Task: estimate the ML-HSE result for N on the O site in diopside-type CaMgGe2O6 (remark: further charges may be stable).
Answer: trap level E_t − E_v (-1/0) 2.02 eV

Task: estimate the ML-r²SCAN result for hexagonal Ti3W2O12 [P6_3/mmc].
Answer: low-frequency dielectric constant 24.7

Task: estimate the ML-r2SCAN+U result for the (110) face of monoclinic Na2Si2O7 [C2/m] (from the bulk band edges).
Answer: ionization energy 6.48 eV

Q: What does ML-r²SCAN give for the (001) face of monoclinic MgTeO4 [P2_1/c] (from the bulk band edges)?
A: The ionization energy is 7.49 eV.